Estimates, from a fitted model

# ML-estimated electronic dielectric constant; ML-estimated Young's modulus [GPa]; ML-estimated enthalpy of formation from the elements [eV/atom]; ML-estimated volume per atom [Å³]
P-3m1 RbFe(WO4)2: 3.5, 53, -2.12, 17.32
CsLaO2: 3.8, 92, -2.86, 21.2
Sm2S2Te: 7.2, 70, -2.15, 27.9
LiO3Cl: 2.5, 38.6, -0.78, 12.67
P6_3/m ScBr3: 3.7, 24.4, -1.99, 30.9
Pb3SrTa2O9: 5.4, 125, -2.41, 14.84
CuGeF6: 2.1, 57, -2.39, 12.22
Y4Se2N2O: 5.8, 121, -2.45, 19.68